Neural-network predictions for possibly hypothetical materials (not calculations)

When Ba2Mo6NiMg (Pmc21) is calculated with ML-r2SCAN meta-GGA, the L* is 79.3.